Rough figures, taken from calculations and perturbed at random.

The approximate r²SCAN with hybrid band edges number for the valence band offset (barrier for holes) of the a-Al₀.₆B₀.₄O₁.₅/GaN insulator-semiconductor interface (remark: a learned potential made the glass) is about 1.94 eV.
In the approximate DFT (r2SCAN) description of Sb in place of Ge or Si at the interface of Si0.5Ge0.5 on Ge(001) (1.55×10¹⁴ per cm²) (remark: the alloy is an ordered stand-in), the E(Ge site, 3rd atomic layer of Ge) − E(main interface site) is 0.11 eV.
With approximate r²SCAN+rVV10, the work of separation per unit area for a film of Ti₃Al (101̄0) (P6₃/mmc) on CuSbS₂ (001) (Pnma) (remark: this method failed a lab check: work of separation) is about 3.8 J m⁻².
For reference, the approximate r²SCAN+rVV10 work of separation per unit area for a film of ScGe (001) (Cmcm) on InSe (0001) (P6̄m2) (remark: this method failed a lab check: work of separation) is about 0.2 J m⁻².
The value we adopt for the approximate HSE06 + SOC conduction band lineup (Ge measured from AlAs₀.₈₁₂₅Sb₀.₁₈₇₅) of AlAs0.8125Sb0.1875/Ge on Ge(110) (remark: this method failed a lab check: barrier for electrons) is about 0.28 eV.
